Surrogate-model predictions

When Li2O(110) with a Li(110) overlayer is calculated with estimated r²SCAN+rVV10 (remark: this method failed a lab check: a work of adhesion's change between two substrates), the ideal work of separation is 0.89 J m⁻².

We ran estimated r²SCAN+rVV10 on rhombohedral Ti2O3(01-12) on a cubic LaAlO3(100) substrate (remark: this method failed a lab check: work of separation) and found that its ideal work of separation is 2.71 J m⁻².

We ran estimated r²SCAN+rVV10 on tetragonal Ba4As2O(110) on a rhombohedral CuRhO2(10-14) substrate and found that its ideal work of separation is 2.02 J m⁻².

When cubic PbS(110) on a tetragonal RuIn3(101) substrate is calculated with estimated r²SCAN+rVV10, the ideal work of separation is 1.09 J m⁻².

We ran estimated r²SCAN+rVV10 on orthorhombic AuSn4(001) on a cubic CoSi2(111) substrate and found that its ideal work of separation is 1.7 J m⁻².

We ran estimated r²SCAN+rVV10 on cubic YH2(111) on an A15 Cr3Si(111) substrate and found that its ideal work of separation is 3.18 J m⁻².

We ran estimated r²SCAN+rVV10 on Fm-3m Cu(110) on R-3c LaCuO3(01-12) and found that its ideal work of separation is 3.06 J m⁻².

We ran estimated r²SCAN+rVV10 on tetragonal NbAs(001) on an orthorhombic ScAlO3(100) substrate (remark: this method failed a lab check: work of separation) and found that its ideal work of separation is 2.24 J m⁻².

When orthorhombic Cu2GeTe3(121) on a trigonal SrSb2O6(10-11) substrate is calculated with estimated r²SCAN+rVV10 (remark: this method failed a lab check: work of separation), the ideal work of separation is 0.75 J m⁻².

We ran estimated r²SCAN+rVV10 on orthorhombic NiSi(111) on a cubic perovskite RbCaF3(100) substrate (remark: this method failed a lab check: work of separation) and found that its ideal work of separation is 0.85 J m⁻².

We ran estimated r²SCAN+rVV10 on MgCu2-type ScNi2(111) on a PbFCl-type LaSF(001) substrate (remark: this method failed a lab check: work of separation) and found that its ideal work of separation is 1.77 J m⁻².

We ran estimated r²SCAN+rVV10 on Im-3m W(110) on P63/mcm Hf5Si3(0001) and found that its ideal work of separation is 4.66 J m⁻².

We ran estimated r²SCAN+rVV10 on cubic ZrRh3(111) on a full-Heusler Co2MnSn(111) substrate and found that its ideal work of separation is 4.32 J m⁻².

When D03 LaMg3(111) on an anti-K2NiF4-type Ca4P2O(001) substrate is calculated with estimated r²SCAN+rVV10 (remark: this method failed a lab check: work of separation), the ideal work of separation is 1.14 J m⁻².

When orthorhombic TiGe2(010) on an orthorhombic Al4CO4(110) substrate is calculated with estimated r²SCAN+rVV10 (remark: this method failed a lab check: work of separation), the ideal work of separation is 0.97 J m⁻².

We ran estimated r²SCAN+rVV10 on YB2(10−11) with a Cu3Au(111) overlayer (remark: this method has passed no lab check, and failed one on pairs that react) and found that its ideal work of separation is 2.8 J m⁻².